Properties predicted by machine learning (not first-principles results).

Q: What does ML-DFT (r2SCAN) give for CuHf4C2 (space group Cmcm, No. 63)?
A: The electron-phonon resistivity at 300 K is 45.4 uOhm cm.

Q: What does ML-DFT (r2SCAN) give for the YB12/Si(100) interface, with interfacial Pd?
A: The γ_int is 1.18 J m-2.